Q: What does ML-r2SCAN shifted to the HSE06 gap give for tetragonal RbCuCl2F [I4/mcm]?
A: The ideal solar cell efficiency for a 0.5 μm thick absorber with direct absorption only is 2.7 %.

Task: estimate the ML-r2SCAN shifted to the HSE06 gap result for rhombohedral Li2BeCl4 [R-3].
Answer: ideal solar cell efficiency for a 0.5 μm thick absorber with direct absorption only 0.0 %